formula & theory & remark & result \\
\hline
amorphous SiO2/HfO2 with an oxide layer of 50% Ce and 50% Pr & ML-r2SCAN meta-GGA & a learned potential made the glass; this method failed a lab check; the HfO2 is largely crystalline & threshold-voltage change (ΔVTH) -0.53 V \\
a-ZrO₂ with a largely disordered CaCr overlayer, with 4.5 interfacial O atoms per nm² & ML-r2SCAN meta-GGA & a learned potential made the glass; this method failed a lab check & effective workfunction Φ_eff 3.5 eV \\